Estimates, from a fitted model

Each compound, then its ML-estimated formation energy [eV/atom]
aluminum iron oxide Al3Fe5O12: -2.4
intermetallic NbZn (Pm-3m, #221): -0.16
lithium gallium hydride LiGaH4: -0.14
SbPd3: -0.48
TiGeO4: -2.6
FeH2SeO5: -1.1
BiS0.7Se0.3I: -0.39
iron iodide FeI3: -0.30
intermetallic Sn2Cu (P4/mmm, #123): -0.05
Br2CaO6: -0.78
CoBr3: -0.59
intermetallic MnCu2: -0.02
La5Rh4: -0.69
cesium bromide CsBr3: -1.1
Sb4TeF20: -2.2
Tl3AsSe4: -0.26